Machine-learning estimates, not calculations

Mo₅Si₃ (110) [I4/mcm] on top of Cu (100) [Fm3̄m] | estimated r2SCAN+rVV10 | ideal work of separation (W_sep) 3.66 J m-2
CuTe (001) [Pmmn] on top of W (110) [Im3̄m] | estimated r2SCAN+rVV10 | ideal work of separation (W_sep) 1.76 J m-2
Li(110) on K-ended KMgF3(001) (cubic perovskite structure) | estimated r2SCAN+rVV10 (remark: this method failed a lab check: a work of adhesion's change between two substrates) | separation work 0.48 J m-2
Ba₂Nb₅O₉ (001) [P4/mmm] on top of MgAl₂O₄ (100) [Fd3̄m] | estimated r2SCAN+rVV10 (remark: this method failed a lab check: work of separation) | ideal work of separation (W_sep) 1.81 J m-2
ZrC (100) [Fm3̄m] on top of SnSe (100) [Pnma] | estimated r2SCAN+rVV10 (remark: this method failed a lab check: work of separation) | ideal work of separation (W_sep) 0.73 J m-2
CuMnAs (100) [P4/nmm] on top of Cu₃PSe₄ (010) [Pmn2₁] | estimated r2SCAN+rVV10 (remark: this method failed a lab check: work of separation) | ideal work of separation (W_sep) 1.52 J m-2
Au (111) [Fm3̄m] on top of Ta₂Te₃ (201̄) [C2/m] | estimated r2SCAN+rVV10 | ideal work of separation (W_sep) 0.76 J m-2
ScB₂ (112̄0) [P6/mmm] on top of Ti₅Al₂C₃ (0001) [R3̄m] | estimated r2SCAN+rVV10 | ideal work of separation (W_sep) 4.23 J m-2
BaTiO₃ (100) [Amm2] on top of LaCuO₂ (011̄2) [R3̄m] | estimated r2SCAN+rVV10 | ideal work of separation (W_sep) 1.53 J m-2
P-3m1 ThCu2P2(10-11) on Pnnm Bi2O2S(021) | estimated r2SCAN+rVV10 | ideal work of separation (W_sep) 1.48 J m-2
Ta₂N (101̄0) [P3̄1m] on top of SrHg (110) [Pm3̄m] | estimated r2SCAN+rVV10 | ideal work of separation (W_sep) 2.19 J m-2
ThO₂ (111) [Fm3̄m] on top of Sr₂NI (112̄0) [R3̄m] | estimated r2SCAN+rVV10 | ideal work of separation (W_sep) 0.53 J m-2